# Properties predicted by machine learning

ML-DFT (r2SCAN) gives a-SiO<sub>2</sub>/(Lu,Mo)O<sub>x</sub>/a-HfO<sub>2</sub> (Lu:Mo = 50:50 in the interlayer) (remark: a learned potential made the glass; this method failed a lab check; the HfO2 is largely crystalline) a threshold-voltage change (ΔV<sub>TH</sub>) of -0.119 V.

ML-r2SCAN+rVV10 predicts that monolayer MoS<sub>2</sub> in contact with As(0001) has an ideal work of separation (unrelaxed) of 0.28 J m⁻².

ML-r2SCAN with HSE06's shift predicts that amorphous Nb72Ti28 oxide (remark: a learned potential made the glass; this method failed a lab check) has an estimated optical band gap (Tauc) of 4.11 eV.

ML-DFT (r2SCAN) predicts that a film of V<sub>3</sub>B<sub>2</sub> on InAlP<sub>2</sub>(001) has an interfacial energy of 0.97 J m⁻².

ML-DFT (r2SCAN) predicts that Pb<sub>2</sub>FeMnI<sub>2</sub>O<sub>12</sub> (P3) has an average electron effective mass of 5.8 m0.

ML-r2SCAN+rVV10 with HSE06 band edges predicts that Pm-3m CsBr(110) on Fm-3m ZrO2(111) has a barrier height for holes going from CsBr to ZrO<sub>2</sub> of 0.74 eV.

ML-r2SCAN+rVV10 with HSE06 band edges gives GdAlO<sub>3</sub>(100) [Pnma] grown on CaF<sub>2</sub>(111) [Fm-3m] (remark: 4f levels left out) a barrier height for holes going from GdAlO<sub>3</sub> to CaF<sub>2</sub> of 2.47 eV.

ML-DFT (r2SCAN) gives AgAu<sub>7</sub>Se<sub>8</sub>O<sub>24</sub> (121) (P-1) a VBM depth below vacuum of 5.99 eV.

ML-DFT (r2SCAN) predicts that the (01-13) surface of YW2Re2C4 (P-3m1) has an E<sub>surf</sub> of 2.51 J m⁻².

ML-r2SCAN+rVV10 with HSE06 band edges gives InP(110) [F-43m] grown on C(100) [Fd-3m] a barrier height for holes going from InP to C of -0.13 eV.

ML-DFT (r2SCAN) predicts that crystalline AuGa on amorphous HfO2 with 7 O/nm² between them (remark: a learned potential made the glass) has a work of separation W<sub>sep</sub> without relaxation of 3.40 J m⁻².

an ML model of a learned potential predicts that non-crystalline Ge<sub>22</sub>Mg<sub>19.5</sub>O<sub>48.6</sub>N<sub>9.9</sub> has a density ρ of 3.55 g/cm3.

ML-TASK gives Sn<sub>2</sub>ZrTe<sub>4</sub> (Pbam) an estimated electronic band gap of 0.62 eV.

ML-r2SCAN+rVV10 with HSE06 band edges gives I4/mcm TiSb2(112) on P-3m1 CaS2Bi2(10-11) (remark: this method failed a lab check) a φ<sub>Bn</sub> of 0.32 eV.

ML-r2SCAN+U gives MnTe<sub>2</sub>O<sub>4</sub> (210) (P4<sub>2</sub>/mbc) (from the bulk band edges) a VBM depth below vacuum of 5.00 eV.

ML-DFT (r2SCAN) gives a dilute Al impurity in Nb (P6<sub>3</sub>/mmc) a ΔH<sub>sol</sub> (elemental solute reference) of -0.86 eV.

ML-r2SCAN+rVV10 with HSE06 band edges predicts that N in an interstitial position (N<sub>i</sub>) in NbCu<sub>3</sub>Te<sub>4</sub> (P-43m) (at the chemical potential limit most favorable to the defect) (remark: further charges may be stable) has a formation energy ΔE<sub>f</sub> with the Fermi level at the center of the bandgap of 2.99 eV.

ML-DFT (r2SCAN) gives non-crystalline Zn<sub>22</sub>Hf<sub>18.7</sub>O<sub>59.3</sub> (remark: a learned potential made the glass) a static dielectric constant of 16.8.

ML-hybrid DFT (HSE06) predicts that Nd substituting for Sr (Nd<sub>Sr</sub>) in Sr<sub>7</sub>ZrB<sub>6</sub>O<sub>18</sub> (R-3) (remark: further charges may be stable; 4f levels left out) has a (1+/0) defect level above the top of the valence band of 4.72 eV.

ML-r2SCAN+rVV10 predicts that Zn<sub>5</sub>TeS<sub>4</sub> (103) (I-4) has an E<sub>surf</sub> of 0.66 J m⁻².

ML-r2SCAN+rVV10 gives non-crystalline Si<sub>24.3</sub>Al<sub>9.8</sub>La<sub>1.1</sub>O<sub>64.9</sub> (remark: a learned potential made the glass) a per-atom formation energy of -3.03 eV atom⁻¹.

ML-DFT (r2SCAN) predicts that CrAg<sub>2</sub>CaO<sub>5</sub> (I4/mcm) has a bulk elastic modulus of 82 GPa.

ML-DFT (r2SCAN) gives ZnLaSbO (102) (P4/nmm) a VBM depth below vacuum of 3.43 eV.

ML-DFT (r2SCAN) gives Hf<sub>2</sub>Ge<sub>2</sub>Te<sub>6</sub>Se (110) (C2/c) a ΔE_NH<sub>3</sub>* (r2SCAN) of -0.85 eV.

ML-r2SCAN with HSE06's shift gives non-crystalline Sn<sub>25.9</sub>Al<sub>4.8</sub>Si<sub>3.4</sub>O<sub>65.9</sub> (remark: a learned potential made the glass; this method failed a lab check) an estimated optical band gap (Tauc) of 2.62 eV.

ML-r2SCAN+rVV10 predicts that C28H26Sb2S4Ti (C2) has an effective mass of a hole (m*<sub>h</sub>) of 9.2 m0.

ML-r2SCAN+rVV10 gives AgAlO<sub>2</sub>(11-20) [P6<sub>3</sub>/mmc]/SrZrO<sub>3</sub>(010) [Pnma] (remark: this method failed a lab check) a work per unit area to separate the interface into two free surfaces of 1.69 J m⁻².

ML-r2SCAN+rVV10 gives Al<sub>4</sub>Ge<sub>9</sub>SiO<sub>26</sub> (P-1) (remark: without LO-TO splitting) a top zone-centre optical mode of 918 1/cm.

ML-r2SCAN+rVV10 with HSE06 band edges predicts that Nb<sub>3</sub>Ge(111) [Pm-3n] on top of CdF<sub>2</sub>(111) [Fm-3m] (remark: this method failed a lab check) has a φ<sub>Bn</sub> of 0.23 eV.

ML-hybrid DFT (HSE06) predicts that a neutral vacant O site (Va<sub>O</sub>) in W<sub>3</sub>Mg<sub>4</sub>SeO<sub>16</sub> (P2) (oxygen-rich environment) has an E<sub>form</sub> of 1.66 eV.

ML-DFT (r2SCAN) predicts that In<sub>4</sub>RuY<sub>5</sub> (111) (P4/mmm) has a work function of 3.54 eV.

ML-DFT (r2SCAN) predicts that the ZrO<sub>2</sub>/Zr<sub>3</sub>Sb interface (remark: a learned potential made the glass; this method failed a lab check) has an effective work function (EWF) of 3.67 eV.